ML-r2SCAN gives the (111) surface of strontium orthotitanate (Sr₂TiO₄) (space group Fddd, No. 70) (from the bulk band edges) an ionization potential of 4.00 eV.
ML-r2SCAN+rVV10 with HSE06 band edges predicts that ScN(100) [Fm-3m] covered by HfO₂(110) [Fm-3m] has a valence offset (film less substrate) of -2.18 eV.
ML-r2SCAN gives the (012) EuIr₂B₂ surface (space group Fddd, No. 70) a work function of 3.98 eV.
ML-RPBE predicts that the (114) surface of trimanganese silicide (Mn₃Si) (space group I4/mmm, No. 139) has an adsorption energy of O by RPBE of -0.93 eV.
ML-HSE06 + spin-orbit coupling predicts that the Zn₀.₇₅Mg₀.₂₅Se/Si₀.₁₈₇₅Ge₀.₇₈₁₂₅Sn₀.₀₃₁₂₅ interface, coherently strained to (001)-oriented Si₀.₇₅Ge₀.₂₅ (remark: this method failed a lab check) has a hole barrier from the first layer into the second of -1.61 eV.
ML-r2SCAN+rVV10 predicts that monoclinic potassium hexabromostannate has a mean electron mass of 0.67 electron masses.
ML-HSE06 + spin-orbit coupling predicts that Al0.75Ga0.25As/In0.625Ga0.375As on InP(001) (remark: this method failed a lab check) has a hole barrier from the first layer into the second of -0.28 eV.
ML-r2SCAN gives the (01-13) surface of MgRuS2 (space group P-3m1) a surface energy of 0.94 J/m².
ML-r2SCAN+U predicts that CrTc₃O₉ (space group C2/c, No. 15) has a static permittivity of 16.8.
ML-r2SCAN+rVV10 with HSE06 band edges gives C2/m Hf2Te(100) on R-3m SrCN2(01-12), fit 2 (remark: this method failed a lab check) an electron barrier of 1.32 eV.
ML-r2SCAN+rVV10 gives the BiTi₈O₇(010) [Cmmm]/MoTe₂(0001) [P6₃/mmc] interface (remark: this method failed a lab check) a work of separation of 0.65 J/m².
ML-RPBE gives the (103) ZrSn₄OsRhF surface (space group I4/mmm, No. 139) an adsorption energy of N by RPBE of -0.20 eV.